Ba2Ca2P2Te in I4/mmm / ML-r²SCAN+rVV10 / effective mass of a hole (m*h) 0.63 mₑ
MgNiAg4Pd2O8 in P3m1 / ML-r²SCAN+U / predicted Eg 0.42 eV
(100)-oriented Zn5Ru24 surface in P-1 / ML-r2SCAN / r²SCAN ΔE_ads(H) -0.59 eV
PdAsS in P213, interchange of one As atom and one Pd atom, charge: 0 / ML-r2SCAN / defect formation energy E_form of a closely spaced antisite pair 2.37 eV
(20-1)-oriented HgCo2SrO4 surface in C2 / ML-r2SCAN / VBM depth below vacuum 4.33 eV
CaGe2 in P-3m1 / ML-r2SCAN / bulk resistivity at room temperature 49 μΩ·cm
Ge/AlAs0.625P0.375 on InP(001) / ML-HSE06+SOC (remark: this method failed a lab check) / hole barrier from the first layer into the second layer 1.18 eV
TiCoGa in Pm / ML-HSE06 with spin-orbit coupling / predicted Eg 0.00 eV
a-Ge25Sb10S65 (at.%) / ML-r²SCAN+D3 (remark: a learned potential made the glass) / energy of formation -0.27 eV per atom
KCu3S2 in P-3m1 / ML-r2SCAN / electronic contribution to the dielectric constant from r2SCAN 5.21
film of Re(0001) on LaPO4(010) / ML-r²SCAN+rVV10 with HSE06 band edges / ΦBn 3.40 eV
SrSb3Ge in I4mm / ML-r2SCAN / plasma energy 5.20 eV
a-BO1.206N0.196 / ML-r²SCAN with HSE06's shift (remark: a learned potential made the glass; this method failed a lab check) / predicted Tauc gap 6.11 eV
K2LiIrF6 in Fm-3m / ML-PBE0 / ε∞ 2.24
amorphous Sn46Zn27W16In11 oxide / ML-r²SCAN+rVV10 (remark: a learned potential made the glass) / material density 6.54 g/cc
RbAuI2Cl2 in P21/c / ML-r²SCAN+rVV10 / predicted Eg 1.08 eV